Estimates, from a fitted model

Columns: ML-estimated room-temperature thermal conductivity [W m⁻¹ K⁻¹]; ML-estimated formation enthalpy [eV/at.]; ML-estimated atomic volume [Å³]; ML-estimated Debye temperature θ_D [kelvins]
Sr0.7Eu1.3GeSe4: 1.0, -1.51, 28.1, 199
Sr4DyGa3O10 (strontium dysprosium gallium oxide): 1.8, -2.93, 14.91, 398
NaSrBi: 1.5, -0.83, 33.2, 194
NbFeS4: 5.1, -0.87, 18.50, 310
Ta0.96Nb0.04Fe1.17Te3: 1.8, -0.32, 24.4, 182
KAg3S2 (potassium silver sulfide) (C2/m): 0.46, -0.50, 22.3, 189
Hf3SbSe4: 4.2, -1.29, 23.0, 232
ZnSnP1.05Sb0.95: 2.9, -0.20, 26.1, 281
Gd3In2Fe3O12 (gadolinium indium iron oxide): 4.4, -2.57, 12.63, 454
Al-Ag compound Al2Ag: 100, -0.06, 16.88, 317
CuCr0.54Sn1.46S4: 1.1, -0.58, 19.83, 284
Er2ZnO4 (erbium zinc oxide): 4.9, -3.31, 13.77, 389
Zr3PdAs7: 4.9, -0.85, 18.75, 347
GdNaMo2O8 (gadolinium sodium molybdenum oxide): 2.7, -2.52, 13.61, 333
Cs3Ga0.75In0.25As2 (cesium gallium indium arsenide): 0.56, -0.60, 39.2, 125
Tb2ZnS4 (terbium zinc sulfide): 2.3, -1.96, 23.7, 276
Sm3Al5Te12 (samarium aluminum telluride): 0.8, -1.01, 31.3, 195
Nd-Cs-Ta-Mo compound Nd2CsTaMo6: 14, 0.08, 22.3, 212
Al-Rh compound Al2Rh: 44, -0.82, 14.73, 467
Ga0.69Yb1.31Si2O7: 3.9, -3.25, 12.04, 514
Ir-Au-W compound Ir3Au0.1W0.9 (P6_3/mmc): 29, -0.27, 14.42, 388
CdPO3: 3.0, -2.09, 13.34, 339
I-4 Zn2GeSiP4: 21, -0.36, 19.52, 444
Ca2ZrS4 (calcium zirconium sulfide): 2.3, -2.14, 24.2, 319
DySiS3: 1.4, -1.60, 21.7, 277
ScYTe3 (scandium yttrium telluride) (Pnma): 1.1, -1.51, 29.8, 216
SrBiPbSe3F: 0.67, -1.38, 26.2, 184
Ca2.958Mn0.003Co0.005Fe0.0941Al1.94Si3O12: 7.2, -3.41, 10.40, 820
BiAs0.12Sb0.03: 5.1, 0.01, 33.3, 125
LaNi4As12 (lanthanum nickel arsenide): 7.0, -0.39, 17.71, 351
Sr3SnSe5 (strontium tin selenide): 0.75, -1.66, 28.8, 207
NaEu2FeAs4O15: 3.3, -2.10, 13.51, 369